Estimates for ideal, clean interfaces

At the estimated r2SCAN+rVV10 level, Im-3m K(100) on Pm-3m TmMg(100) shows an ideal work of separation (W_sep) of 0.73 J m⁻².
According to estimated r2SCAN+rVV10, P6222 TaGe2(10-11) on Pca21 ZrO2(100) (remark: this method failed a lab check: work of separation) has an ideal work of separation (W_sep) of 1.29 J m⁻².
According to estimated r2SCAN+rVV10, Os(10-11) (P6_3/mmc) on top of BeO(10-10) (P6_3mc) (remark: this method failed a lab check: work of separation) has an ideal work of separation (W_sep) of 1.48 J m⁻².
At the estimated r2SCAN+rVV10 level, MoP(10-11) (P-6m2) on top of Cs2HgO2(001) (I4/mmm) (remark: this method failed a lab check: work of separation) shows an ideal work of separation (W_sep) of 0.58 J m⁻².
According to estimated r2SCAN+rVV10, Ti3Ge(110) (I-4) on top of SrTe(100) (Fm-3m) (remark: this method failed a lab check: work of separation) has an ideal work of separation (W_sep) of 1.08 J m⁻².
At the estimated r2SCAN+rVV10 level, RuAl(111) (Pm-3m) on top of Sb2Te(0001) (P-3m1) shows an ideal work of separation (W_sep) of 3.47 J m⁻².
According to estimated r2SCAN+rVV10, NbAs(103) (I4_1md) on top of V3Sb(100) (Pm-3n) has an ideal work of separation (W_sep) of 2.97 J m⁻².
According to estimated r2SCAN+rVV10, Hf(0001) (P6_3/mmc) on top of La2Pd2O5(110) (P4_2/m) (remark: this method failed a lab check: work of separation) has an ideal work of separation (W_sep) of 3.98 J m⁻².
At the estimated r2SCAN+rVV10 level, YCu5(0001) (P6/mmm) on top of Tc(0001) (P6_3/mmc) shows an ideal work of separation (W_sep) of 3.9 J m⁻².
According to estimated r2SCAN+rVV10, HgIn(01-12) (R-3m) on top of Ag2O(100) (Pn-3m) (remark: this method failed a lab check: work of separation) has an ideal work of separation (W_sep) of 1.94 J m⁻².
At the estimated r2SCAN+rVV10 level, YPd3(110) (Pm-3m) on top of LaCd(110) (Pm-3m) shows an ideal work of separation (W_sep) of 3.64 J m⁻².
At the estimated r2SCAN+rVV10 level, Tc(0001) (P6_3/mmc) on top of Nb3Al2C(100) (P4_132) shows an ideal work of separation (W_sep) of 4.47 J m⁻².
According to estimated r2SCAN+rVV10, I4/mmm TaNi2(001) on P6/mmm MgB2(0001) has an ideal work of separation (W_sep) of 5.28 J m⁻².
According to estimated r2SCAN+rVV10, Ca2SiO4(010) (Pnma) on top of SiO2(10-10) (P3_221) has an ideal work of separation (W_sep) of 3.03 J m⁻².
According to estimated r2SCAN+rVV10, Ni3Si(110) (Pm-3m) on top of V3Sn(100) (Pm-3n) has an ideal work of separation (W_sep) of 4.76 J m⁻².
According to estimated r2SCAN+rVV10, Zr3Al3C5(0001) (P6_3/mmc) on top of HoAs(100) (Fm-3m) has an ideal work of separation (W_sep) of 1.61 J m⁻².